{"compound": "1L-Bi₂Te₃/Sb(01-12)", "method": "ML-r2SCAN+rVV10", "work of adhesion W_adh for rigid separation [J m-2]": 0.34}